Values estimated by a neural network (not simulated directly).

## CsLiFeS2 (Cmme), (111) surface
ML-r2SCAN+D4 results
ionisation energy: 2.76 eV